# Neural-network predictions for possibly hypothetical materials (not calculations)

We ran ML-r2SCAN+rVV10 on Rb2Co3Se4 [P3121] (remark: without LO-TO splitting) and found that its top zone-centre optical mode is 251 cm^-1.